Task: estimate the ML-r2SCAN meta-GGA result for the (121) surface of Cs2ReOsO8 in Pnma.
Answer: ionisation energy 4.8 eV

Task: estimate the ML-RPBE result for an AsO3Y(11-1) slab in P21/m.
Answer: DFT (RPBE) adsorption energy for H* 1.6 eV

Q: What does ML-r2SCAN meta-GGA give for a neutral O vacancy in RbK2GdV2O8 in P-3m1 (O-rich)?
A: The defect formation energy is 5.5 eV.

Q: What does ML-r2SCAN with HSE06 band edges give for the β-Ga2O3(100)/MoRh3 interface (remark: this method failed a lab check)?
A: The electron injection barrier is 0.6 eV.

Task: estimate the ML-r2SCAN meta-GGA result for CrNiP2Sr in I-4m2.
Answer: E_form -0.9 eV/atom

Q: What does ML-r2SCAN+U and HSE06 give for CaMnTeO6 in C2?
A: The electronic dielectric constant is 4.0.

Q: What does ML-r2SCAN meta-GGA give for a Se8Tl4Zr3(11-20) slab in R-3m?
A: The γ_surf is 0.3 J m⁻².

Task: estimate the ML-r2SCAN+rVV10 with HSE06 band edges result for cubic SrTiO3(110) on BaAs(10-10) (P-62m).
Answer: hole barrier from the film into the substrate -2.9 eV

Task: estimate the ML-r2SCAN+rVV10 with HSE06 band edges result for a film of Pb(111) on Si2N2O(110) (sinoite structure).
Answer: electron injection barrier 4.2 eV

Task: estimate the ML-r2SCAN meta-GGA result for bromine in platinum at 900 K.
Answer: grain boundary segregation free energy -0.9 eV

Q: What does ML-r2SCAN+rVV10 with HSE06 band edges give for cubic CdS(100) on tetragonal NbO2(101)?
A: The hole barrier from the film into the substrate is -1.1 eV.

Task: estimate the ML-r2SCAN+rVV10 result for an Ag2BiRaSb(113) slab in P4/nmm.
Answer: γ_surf 0.7 J m⁻²

Task: estimate the ML-r2SCAN+rVV10 with HSE06 band edges result for P63/mmc CuScO2(11-22) on P-3m1 CaMg2Sb2(0001).
Answer: hole barrier from the film into the substrate -1.9 eV

Task: estimate the ML-r2SCAN+U result for CeCo(PO4)2 in C2/m.
Answer: valence-band hole effective mass 6 mₑ

Task: estimate the ML-HSE06 hybrid DFT result for the (100) surface of SrZrO3 (SZO) in Amm2 (from the bulk band edges).
Answer: ionisation energy 5.7 eV

Q: What does ML-OFR2 give for La7Co35Tc2Sb14P in R3m?
A: The predicted energy band gap is 0.0 eV.

Task: estimate the ML-r2SCAN meta-GGA result for neutral Vac_Fe in FeP (iron monophosphide) in Cmcm (Fe-rich conditions).
Answer: defect formation energy 1.6 eV

Task: estimate the ML-r2SCAN+rVV10 result for Ga15N15ORu in Cm.
Answer: shear modulus G 97 GPa

Task: estimate the ML-LAK result for NaAlSi5 in Cmc21.
Answer: predicted energy band gap 0.4 eV

Task: estimate the ML-r2SCAN+rVV10 result for the (110) surface of Sb2S3 (antimony sulfide) in C2/m (from the bulk band edges).
Answer: ionisation energy 5.6 eV

Task: estimate the ML-DFT (PBEsol) result for Pt9Al6Ge10 in Imm2.
Answer: predicted energy band gap 0.0 eV

Task: estimate the ML-HSE06+SOC result for the SiGe (34.375% Ge)/SiGe (84.375% Ge) heterojunction, pseudomorphic on Ge(110) (remark: this method failed a lab check).
Answer: electron barrier from the first layer into the second layer 0.2 eV

Task: estimate the ML-r2SCAN+rVV10 result for Ba2Cl2Se in P-3m1.
Answer: conduction-band effective mass 0.6 mₑ

Task: estimate the ML-r2SCAN meta-GGA result for Ba5Br6Cl9Na5 in R-3m.
Answer: valence-band hole effective mass 4 mₑ